A neutral O vacancy in CaSi(AcO3)2 (R-3) (O-rich) was studied in ML-r²SCAN, where its ΔEf equals 6.7 eV. A neutral S vacancy in CdMg3S4 (I-42m) (S-rich) was studied in ML-r²SCAN, where its ΔEf equals 3.8 eV. A neutral Se vacancy in Gd1 Sb1 Se3 (R3m) (Se-rich regime) was studied in ML-r²SCAN+rVV10, where its ΔEf equals 2.2 eV. A neutral Ni vacancy in Mn8Fe2Ni17W3 (P2/m) (Ni-rich) was studied in ML-r²SCAN, where its ΔEf equals 1.6 eV. A neutral Te vacancy in ZnBe3Te4 (P-43m) (Te-rich) was studied in ML-r²SCAN, where its ΔEf equals 3.9 eV. Within ML-r²SCAN, a neutral Pt vacancy in Pt3Al (Pm-3m) (Pt-rich) is found to have a ΔEf of 1.6 eV. Within ML-r²SCAN, a neutral Co vacancy in Co5 Cu6 Ga4 Y15 Zn6 (I4mm) (Co-rich regime) is found to have a ΔEf of 0.4 eV. A neutral Gd vacancy in GdZnSn (P63/mmc) (Gd-rich) was studied in ML-r²SCAN, where its ΔEf equals 2.9 eV. A neutral Li vacancy in Li12AlW3 (R-3m) (Li-rich) was studied in ML-r²SCAN, where its ΔEf equals 0.5 eV. A neutral vanadium vacancy in Mn1 Se8 V4 (F-43m) (V-rich regime) was studied in ML-r²SCAN+rVV10, where its ΔEf equals 3.5 eV. A neutral Ni vacancy in Ni1 Si1 (P4/mmm) (Ni-rich regime) was studied in ML-r²SCAN, where its ΔEf equals 0.6 eV. Within ML-r²SCAN, a neutral Ti vacancy in La2 O12 Ti3 Zr1 (Ccc2) (Ti-rich regime) is found to have a ΔEf of 13.4 eV. Within ML-r²SCAN, a neutral N vacancy in Sc3N2 (I4/mcm) (N-rich) is found to have a ΔEf of 4.8 eV. A neutral Ir vacancy in TaIrSb (F-43m) (Ir-rich) was studied in ML-r²SCAN, where its ΔEf equals 1.4 eV. Within ML-r²SCAN+rVV10, a neutral Pu vacancy in Na3Ce2PuS6 (C2/m) (Pu-rich) is found to have a ΔEf of 5.0 eV. Within ML-r²SCAN, a neutral Zn vacancy in Pt7 Zn3 (Im-3m) (Zn-rich regime) is found to have a ΔEf of 2.2 eV.